Estimated by a model fitted to DFT

| compound | functional | remark | work of separation [J/m²] |
|---|---|---|---|
| CaI2(0001)/MgSe(100) | ML-estimated r2SCAN+rVV10 | - | 0.21 |
| Os(0001) on SiC(11−20) (4H structure) | ML-estimated r2SCAN+rVV10 | this method failed its lab check | 4.22 |